Task: estimate the ML-r2SCAN result for Cd4Ag2Bi2Pt2S11 (Pmn21).
Answer: largest piezoelectric shear constant d 20 pC/N